| compound | space group | system | functional | remark | result |
|---|---|---|---|---|---|
| Al3Ga5PtRh2 | P-4m2 | - | ML-r2SCAN | - | modulus of elasticity in shear 38.8 GPa |
| Mo2LuSmCl2O8 | P-1, no. 2 | Hf-for-Sm substitution (HfSm) | ML-HSE06 | further charges may be stable; 4f levels left out | trap level E_t − E_v (0/+1) 2.99 eV |
| melt-quenched amorphous Al18Te78Se4 | - | - | ML-r²SCAN+D3 | a learned potential made the glass | estimated band gap (tail states excluded) 1.01 eV |
| monolayer SnSe on Nb2CS2 | - | - | ML-r²SCAN+rVV10 with HSE06 band edges | this method failed a lab check | E_c − E_F at the interface 1.57 eV |